{"formula": "NiB2C2", "sg": "No. 26", "xc": "ML-r2SCAN", "bulk elastic modulus [GPa]": 194}
{"formula": "TmTa4B10", "sg": "No. 65", "xc": "ML-r2SCAN", "bulk elastic modulus [GPa]": 280}
{"formula": "Si5Te6", "sg": "No. 12", "xc": "ML-r2SCAN", "bulk elastic modulus [GPa]": 33}
{"formula": "RbLiCdGeSe4", "sg": "No. 7", "xc": "ML-r2SCAN+rVV10", "bulk elastic modulus [GPa]": 26}
{"formula": "GdIr2B2", "sg": "I4/mmm", "xc": "ML-r2SCAN+rVV10", "bulk elastic modulus [GPa]": 188}
{"formula": "Y3NS3", "sg": "No. 14", "xc": "ML-r2SCAN", "bulk elastic modulus [GPa]": 79}
{"formula": "Sc6In3B8Rh2", "sg": "No. 187", "xc": "ML-PBEsol", "bulk elastic modulus [GPa]": 134}
{"formula": "Ca10Zr16Pt2Rh3", "sg": "No. 75", "xc": "ML-PBEsol", "bulk elastic modulus [GPa]": 54}